Sr2CaSe3 (Fddd); ML-r2SCAN+rVV10; heat of formation -2.35 eV per atom
PtCoAl (Amm2); ML-r2SCAN meta-GGA; plasma energy 4.27 eV
SrSiP2 (I-42d); an ML model of an optimally tuned hybrid; estimated band gap Eg 1.87 eV
HgSO4·3H2O (Cc); ML-r2SCAN+rVV10; electron band mass 0.70 m_0
SrZr4Al6 (P-6m2); ML-r2SCAN meta-GGA; B0 90 GPa
BaSr3Au8O16 (Cmce); ML-r2SCAN0; low-frequency dielectric constant 8.5
ScCo7Ni7Mo (P-31m); ML-DFT (PBEsol); bulk resistivity at room temperature 29.9 uOhm cm
Ge0.03125Si0.96875/Al0.25Ga0.75As0.8125Sb0.1875 heterojunction (substrate: Si0.25Ge0.75(001)); ML-HSE06 + SOC (remark: this method failed a lab check); barrier height for holes going from Si0.96875Ge0.03125 to Al0.25Ga0.75As0.8125Sb0.1875 -0.31 eV
Sc3Hf4O (P-6m2); ML-r2SCAN meta-GGA; elastic shear modulus 61 GPa
TmMg2Al3(10-10) surface (P6/mmm); ML-r2SCAN meta-GGA; vacuum work function 3.71 eV
BaWO4-II; ML-r2SCAN+rVV10; B0 77 GPa
Hf4NbN5 (P63/mmc), (10-13) surface; ML-r2SCAN meta-GGA; vacuum work function 3.35 eV
RuAl(110)/OsO2(110) interface; ML-r2SCAN+rVV10 (remark: this method failed a lab check); work of separation W_sep 2.78 J m-2
a-Ge0.9La0.1O1.95/1L-MoS2 stack; ML-r2SCAN with hybrid band edges (remark: a learned potential made the glass; this method failed a lab check); conduction-band offset ΔEc (barrier for electrons) 0.87 eV
H25C24BrN11ClO9(100) surface (P-42m), from the bulk band edges; ML-HSE06 hybrid DFT; VBM depth below vacuum 6.46 eV
Nd2TiSi3Sn3Au6 (P-62m); ML-r2SCAN meta-GGA; plasma energy 2.85 eV